Estimates, from a fitted model

Each compound, then its ML-estimated band gap energy [electron volts]
K2ZnTa2S6: 1.5
TiSbSe2O: 0.65
Rb5Ti6CuSe27: 1.0
Y2Sn2Hg3S8: 1.9
Ni0.02Ca0.98Br2: 5.7
Co0.9Ni0.1SbS: 0.37
CdTe0.9S0.1: 1.4
Zn0.56Be0.44Se: 3.7
Ag6.34Ba6Sn0.66S16: 1.8
BaRuWO6: 1.1
Sn0.2Cr0.8SBr: 1.3
Zr0.99Pb0.01O2: 5.2
Nd3W(BrO2)3: 3.3
Ag5Ga3Bi6S16: 1.4
TiH2CrO6 (Pnma, no. 62): 2.4
MnHg(SiN2)2: 2.4